These calculated values have been blurred a little, so none is exact.

Within the approximate DFT-HSE06 approximation, the binding energy (positive if they attract) (Fermi level at the conduction band's bottom) for the C-C pair (C_{O}–C_{O}) in monoclinic hafnia (P21/c, #14) (remark: a level of C_O–C_O may be missing) takes the value about -1.16 eV.
If approximate DFT-HSE06 is used for Se in place of Ge or Si at the interface of Si0.75Ge0.25 on Si(001) (1.69×10¹⁴ per cm²) (remark: the alloy is an ordered stand-in), the resulting segregation energy (from the interior of Si0.75Ge0.25) is about -0.07 eV.
Entry for W on Hf's site next to a vacancy of Zr in HfZrO4 (Pc, an ordered alloy) (remark: a level of W_Hf–v_Zr may be missing): approximate DFT-HSE06 transition level above valence band (-3/-4) = about 4.96 eV.
The hole barrier from the first layer into the second for an InAlAs (In content 43.75%)/GaPSb (Sb content 62.5%) heterostructure (substrate: AlAs0.625Sb0.375(001)), according to approximate HSE06 + spin-orbit coupling, is about -0.7 eV.
As for the Ge-Na pair (Ge_{Si}–Na_{i}) in quartz (silicon dioxide) (P3221, #154) (remark: the host may rearrange around Ge_Si–Na_i(-1)), the transition level above valence band (+1/-1) with approximate PBE0 comes out at about 5.69 eV.
Applied to SiH/tungsten disulfide bilayer, approximate r2SCAN+rVV10 with HSE06 band edges gives the electron barrier from the lower sheet into the upper as about 1.16 eV.
